Estimates for ideal, clean interfaces

ML-r2SCAN+rVV10 gives cubic LaMg(110)/trigonal Ni2In3(10-10) an ideal work of separation of 2.37 J m⁻².

ML-r2SCAN+rVV10 predicts that R-3m Y2C(10-14) on Cmcm HfSi2(010) has an ideal work of separation of 3.56 J m⁻².

ML-r2SCAN+rVV10 gives hexagonal Mg(10-10)/hexagonal LiO(0001) (remark: this method failed a lab check: work of separation) an ideal work of separation of 10.52 J m⁻².

ML-r2SCAN+rVV10 predicts that Fm-3m TaN(100) on I41/amd LuPO4(110) (remark: this method failed a lab check: work of separation) has an ideal work of separation of 1.01 J m⁻².

ML-r2SCAN+rVV10 gives Nb(110) on ZrSiO4(101) (zircon structure) (remark: this method failed a lab check: a work of adhesion's change between two substrates) an ideal work of separation of 1.79 J m⁻².

ML-r2SCAN+rVV10 gives cubic LiCl(100)/chalcopyrite CuBS2(101) an ideal work of separation of 0.39 J m⁻².

ML-r2SCAN+rVV10 gives Pnma SrRuO3(010) on P63/mmc Tl(0001) an ideal work of separation of 1.34 J m⁻².

ML-r2SCAN+rVV10 gives P42/ncm AuBr(001) on R-3c AlF3(10-11) an ideal work of separation of 0.19 J m⁻².

ML-r2SCAN+rVV10 gives rhombohedral ZnPtF6(01-12)/orthorhombic Si2N2O(100) an ideal work of separation of 2.54 J m⁻².

ML-r2SCAN+rVV10 gives hexagonal Co(0001)/B2 TbMg(111) an ideal work of separation of 3.07 J m⁻².

ML-r2SCAN+rVV10 gives tetragonal Ta3B2(111)/orthorhombic YGe(001) an ideal work of separation of 2.96 J m⁻².

ML-r2SCAN+rVV10 gives hexagonal NdGa2(0001)/hexagonal Pd2Si(0001) an ideal work of separation of 2.91 J m⁻².

ML-r2SCAN+rVV10 predicts that cubic Mo3Ga(111)/cubic HfO2(111) (remark: this method failed a lab check: work of separation) has an ideal work of separation of 1.89 J m⁻².

ML-r2SCAN+rVV10 predicts that Sn(100) on BaO-ended BaTiO3(001) (cubic perovskite structure) (remark: this method failed a lab check: a work of adhesion's change between two substrates) has an ideal work of separation of 0.51 J m⁻².

ML-r2SCAN+rVV10 predicts that the interface between Be(0001) and V-terminated SrVO3(001) (remark: this method has passed no lab check, and failed one on pairs that react) has an ideal work of separation of 1.62 J m⁻².

ML-r2SCAN+rVV10 gives L12 ThRh3(111)/orthorhombic SrCaGe(100) (remark: this method failed a lab check: work of separation) an ideal work of separation of 1.76 J m⁻².